Surrogate-model predictions

[ML-HSE06] monoclinic HfO2 (space group P21/c), Be in place of one Hf atom next to Si replacing a Hf atom: stabilization energy of the pair in Be_Hf(0) + Si_Hf(0) → Be_Hf–Si_Hf(0) = 1.28 eV
[surrogate HSE06] bixbyite In2O3, O on In's site next to S on O's site: binding energy of the pair in charge state +5 = 3.42 eV
[ML-HSE06] cubic BN, H_i interstitial beside W at a B site: stabilization energy of the pair in W_B(+1) + H_i(+1) → W_B–H_i(+2) = 1.07 eV
[ML-HSE06] c-Si, complex of one N atom in an interstitial position and an interstitial Na atom at nearest-neighbour separation: binding energy (positive if they attract) (N_i(0) + Na_i(+1) → N_i–Na_i(+1)) = 0.6 eV
[surrogate HSE06] theta-Al2O3, complex of an aluminum vacancy and interstitial beryllium: binding energy (positive if they attract) (Fermi level at the valence band's top) = 0.78 eV
[ML-HSE06] litharge-type SnO, Na_Sn-Sc_Sn complex: binding energy in the neutral charge state = 0.87 eV
[ML-predicted HSE06] wurtzite AlN (space group P63mc), single Na atom replacing Al and the La-on-Al substitution on neighbouring sites: binding energy for all-neutral constituents = 0.57 eV
[surrogate HSE06] wurtzite GaN, Al_Ga-Na_Ga complex: fixed-charge binding energy (q = +1) = 0.09 eV
[ML-HSE06] rutile GeO2, Si on the Ge site beside a Mg atom occupying a Ge site: binding energy for Mg_Ge(+1) + Si_Ge(0) → Mg_Ge–Si_Ge(+1) = 0.41 eV
[estimated HSE06] anatase TiO2, Ca_Ti substitutional defect immediately neighbouring a vacant Ti site: E_B (neutral) = 1.21 eV
[ML-predicted HSE06] wurtzite ZnO (space group P63mc), interstitial Zn atom as a nearest neighbour of an extra H atom between lattice sites: binding energy (positive if they attract) (H_i(+1) + Zn_i(+2) + 2 e⁻ → H_i–Zn_i(+1)) = -0.23 eV
[ML-estimated HSE06] zinc-blende GaAs (space group F-43m), In on Ga's site next to Sn on Ga's site: complex binding energy, In_Ga(0) + Sn_Ga(+1) → In_Ga–Sn_Ga(+1) = -0.02 eV
[ML-HSE06] 2H-MoS2 (space group P63/mmc), Mg_Mo-P_S pair: binding energy (positive if they attract) (Mg_Mo(0) + P_S(-1) → Mg_Mo–P_S(-1)) = 1.07 eV
[ML-HSE06] diamond, first-neighbour pair formed by substitutional Hf on the C site and an interstitial Cr atom: binding energy (positive if they attract) (between neutral defects) = 1.65 eV
[ML-predicted HSE06] bixbyite Y2O3, Ag on the Y sublattice and the Se-on-O substitution on neighbouring sites: neutral-state association energy = 2.44 eV
[ML-estimated HSE06] antiferrodistortive SrTiO3, B occupying one Ti site adjacent to an interstitial Ni atom: energy gain upon B_Ti(-1) + Ni_i(+1) → B_Ti–Ni_i(0) = 0.82 eV
[ML-HSE06] 2H-WS2 (space group P63/mmc), single Nb atom replacing W and substitutional Hf on the W site on neighbouring sites: binding energy (positive if they attract) (Hf_W(0) + Nb_W(-1) → Hf_W–Nb_W(-1)) = -0.05 eV
[surrogate HSE06] zinc-blende CdTe, Sn on Cd's site next to interstitial N: binding energy (positive if they attract) (between neutral defects) = 0.81 eV
[ML-estimated HSE06] zinc-blende GaP, substitutional lithium on the gallium sublattice paired with a rhenium atom occupying a gallium site: stabilization energy of the pair in Li_Ga(-2) + Re_Ga(0) → Li_Ga–Re_Ga(-2) = 0.17 eV
[ML-HSE06] 4H-SiC, 1NN complex of the K_Si substitutional defect with S at a site normally held by C: binding energy (positive if they attract) (K_Si(0) + S_C(+2) → K_Si–S_C(+2)) = 1.21 eV
[ML-predicted HSE06] monoclinic ZrO2, F_O-P_Zr complex: binding energy in the neutral charge state = 1.75 eV
[estimated HSE06] alpha-quartz SiO2, nearest-neighbor pair of a V_Si vacancy and substitutional tellurium on the oxygen sublattice: binding energy (positive if they attract) (Te_O(+1) + v_Si(0) → Te_O–v_Si(+1)) = 8.97 eV